Estimates from a network trained on simulations (not calculations).

When a carbon interstitial in LiAgSe [Pmn2$_{1}$] (under the most favorable growth conditions for the defect) is calculated with ML-r2SCAN with HSE06 band edges (remark: further charges may be stable), the formation energy for E$_{F}$ in the middle of the band gap is 4.90 eV.
We ran ML-r2SCAN on W2Ti3Pb3 [P63/mcm] and found that its E$_{form}$ is 0.14 eV/atom.
When As$_{91}$Na$_{6}$S$_{3}$ glass is calculated with ML-r2SCAN+rVV10 (remark: a learned potential made the glass), the elastic modulus (E) is 28.7 GPa.
We ran ML-r2SCAN on Zr$_{16}$Al$_{10}$Si$_{10}$PtC$_{8}$ [Pm] and found that its bulk modulus K is 146 GPa.
We ran ML-HSE06 on a neutral S vacancy in ZnBe4S5 [P21] (S-rich) and found that its formation energy E$_{f}$ is 4.13 eV.
We ran ML-HSE06 with spin-orbit coupling where it matters, averaged at 300 K, over all directions on Ga$_{2}$Se$_{2}$S [I4$_{1}$md] and found that its HSE06 mean hole effective mass m$_{h}$* is 0.88 mₑ.
When Mg$_{2}$CoGaO$_{6}$ [R3] is calculated with ML-r2SCAN+U and HSE06, the electronic dielectric constant is 6.24.
We ran ML-r2SCAN+rVV10 on Cu2AsSc2S [Cc] and found that its estimated VBM–CBM gap is 0.00 eV.
When SrScPuO$_{6}$ [P-31c] is calculated with ML-r2SCAN+U, the conduction-band effective mass is 24.8 mₑ.
We ran ML-r2SCAN+rVV10 on TaN-terminated ε-TaN-structured tantalum nitride (0001) covered by CuPd(110) (remark: this method failed a lab check) and found that its work of separation is 2.38 J m-2.
We ran ML-r2SCAN on Na5BiO5 [C2/m] and found that its E$_{form}$ is -1.49 eV/atom.
When Hf-terminated strontium hafnate (010) covered by lead(001) is calculated with ML-r2SCAN+rVV10 (remark: this method failed a lab check), the work of separation is 0.55 J m-2.